According to ML-r2SCAN meta-GGA, monoclinic Bi2CaSe4 (C2, No. 5) (at T = 300 K) has a lattice thermal conductivity κl in the absence of isotopic disorder of 1.1 W m-1 K-1.

According to ML-r2SCAN meta-GGA, orthorhombic Ge2Mo3N12Si4 (Fdd2, No. 43) has a lattice contribution to the thermal conductivity at 300 K (directional average, single isotope per element, r2SCAN + BTE) of 67 W m-1 K-1.

According to ML-r2SCAN+U, monoclinic KCaAl2(PO4)3·2H2O (C2/c, No. 15) (at T = 300 K) has a lattice thermal conductivity κl in the absence of isotopic disorder of 2.6 W m-1 K-1.

According to ML-r2SCAN meta-GGA, LiIn2AgSe2S2 (I-42m) (temperature: 300) has a lattice contribution to the thermal conductivity at 300 K (directional average, single isotope per element, r2SCAN + BTE) of 1.9 W m-1 K-1.

At the ML-r2SCAN+U level, triclinic Ca2Co3O8 (P-1, No. 2) (at T = 300 K) shows a lattice thermal conductivity κl in the absence of isotopic disorder of 19 W m-1 K-1.

According to ML-r2SCAN meta-GGA, monoclinic LiS2Sb (P2_1/c, No. 14) (at T = 300 K) has a lattice thermal conductivity κl in the absence of isotopic disorder of 1.7 W m-1 K-1.

According to ML-r2SCAN meta-GGA, tetragonal MgNaP (P4/nmm, No. 129) (at T = 300 K) has a lattice thermal conductivity κl in the absence of isotopic disorder of 2.9 W m-1 K-1.

According to ML-r2SCAN+rVV10, SrLaAgS3 (Pnma) (at 300 K) has a lattice thermal conductivity κl in the absence of isotopic disorder of 1.5 W m-1 K-1.

According to ML-r2SCAN+U, tetragonal CoCrO6Y2 (I4mm, No. 107) (at T = 300 K) has a lattice thermal conductivity κl in the absence of isotopic disorder of 8 W m-1 K-1.

According to ML-r2SCAN+rVV10, monoclinic CaSeTe (Cc, No. 9) (at T = 300 K) has a lattice thermal conductivity κl in the absence of isotopic disorder of 1.1 W m-1 K-1.

At the ML-r2SCAN+rVV10 level, monoclinic GePdS3 (C2/m, No. 12) (at T = 300 K) shows a lattice thermal conductivity κl in the absence of isotopic disorder of 16 W m-1 K-1.

According to ML-r2SCAN meta-GGA, monoclinic Al6Bi4Ca7O26 (C2/c, No. 15) (at T = 300 K) has a lattice thermal conductivity κl in the absence of isotopic disorder of 3.0 W m-1 K-1.

At the ML-r2SCAN+rVV10 level, Ag3AsS3 (P213) shows a lattice contribution to the thermal conductivity at 300 K (directional average, single isotope per element, r2SCAN + BTE) of 0.4 W m-1 K-1.

According to ML-r2SCAN meta-GGA, Ga3ZrO6 (P21/c) has a lattice contribution to the thermal conductivity at 300 K (directional average, single isotope per element, r2SCAN + BTE) of 2.6 W m-1 K-1.

At the ML-r2SCAN meta-GGA level, BaHg2CuF8 (P-1) (at 300 K) shows a lattice thermal conductivity κl in the absence of isotopic disorder of 1.0 W m-1 K-1.

According to ML-r2SCAN meta-GGA, triclinic C13H16AgBrN2 (P-1, No. 2) (temperature: 300) has a lattice contribution to the thermal conductivity at 300 K (directional average, single isotope per element, r2SCAN + BTE) of 1.0 W m-1 K-1.

According to ML-r2SCAN meta-GGA, hexagonal BBi3O9Se (P6_3, No. 173) (at T = 300 K) has a lattice thermal conductivity κl in the absence of isotopic disorder of 1.7 W m-1 K-1.

At the ML-r2SCAN+rVV10 level, rhombohedral Bi2Cs3CuS5 (R3m, No. 160) (at T = 300 K) shows a lattice thermal conductivity κl in the absence of isotopic disorder of 0.7 W m-1 K-1.

According to ML-r2SCAN meta-GGA, rhombohedral Ca3NdO6Rh (R-3c, No. 167) (at T = 300 K) has a lattice thermal conductivity κl in the absence of isotopic disorder of 2.5 W m-1 K-1.

At the ML-r2SCAN+rVV10 level, monoclinic B4S3Te3 (Cm, No. 8) (temperature: 300) shows a lattice contribution to the thermal conductivity at 300 K (directional average, single isotope per element, r2SCAN + BTE) of 14 W m-1 K-1.

According to ML-r2SCAN meta-GGA, triclinic Al3N15Sc6Si4Y2 (P-1, No. 2) (at T = 300 K) has a lattice thermal conductivity κl in the absence of isotopic disorder of 10 W m-1 K-1.

According to ML-r2SCAN+U, rhombohedral Ba4MgMn2MoO12 (R3m, No. 160) (at T = 300 K) has a lattice thermal conductivity κl in the absence of isotopic disorder of 3 W m-1 K-1.

According to ML-r2SCAN+U, monoclinic ClF10Pu3Rb2 (Pm, No. 6) (at T = 300 K) has a lattice thermal conductivity κl in the absence of isotopic disorder of 1.1 W m-1 K-1.

At the ML-r2SCAN meta-GGA level, tetragonal CoCuSe4Zn2 (I-42m, No. 121) (at T = 300 K) shows a lattice thermal conductivity κl in the absence of isotopic disorder of 12 W m-1 K-1.

At the ML-r2SCAN meta-GGA level, tetragonal CaMgO4Sn (P4bm, No. 100) shows a lattice contribution to the thermal conductivity at 300 K (directional average, single isotope per element, r2SCAN + BTE) of 8 W m-1 K-1.

At the ML-r2SCAN+rVV10 level, monoclinic AuCuS4 (P2_1/m, No. 11) (at T = 300 K) shows a lattice thermal conductivity κl in the absence of isotopic disorder of 7 W m-1 K-1.

According to ML-r2SCAN+rVV10, orthorhombic BK5S4 (Pbca, No. 61) (temperature: 300) has a lattice contribution to the thermal conductivity at 300 K (directional average, single isotope per element, r2SCAN + BTE) of 0.5 W m-1 K-1.

According to ML-r2SCAN meta-GGA, trigonal Al2P2SZn (P3m1, No. 156) (at T = 300 K) has a lattice thermal conductivity κl in the absence of isotopic disorder of 23 W m-1 K-1.

At the ML-r2SCAN meta-GGA level, orthorhombic Ba6Ca3Ge6S2Se4 (Pca2_1, No. 29) (at T = 300 K) shows a lattice thermal conductivity κl in the absence of isotopic disorder of 1.1 W m-1 K-1.

At the ML-r2SCAN meta-GGA level, triclinic BeCd7S29Sr14Zn7 (P-1, No. 2) shows a lattice contribution to the thermal conductivity at 300 K (directional average, single isotope per element, r2SCAN + BTE) of 1.1 W m-1 K-1.

At the ML-r2SCAN+U level, Ag2Mn3(P2O7)2 (P-1) (at 300 K) shows a lattice thermal conductivity κl in the absence of isotopic disorder of 1.4 W m-1 K-1.

At the ML-r2SCAN+rVV10 level, trigonal Bi4Te7V (P-3m1, No. 164) (at T = 300 K) shows a lattice thermal conductivity κl in the absence of isotopic disorder of 1.6 W m-1 K-1.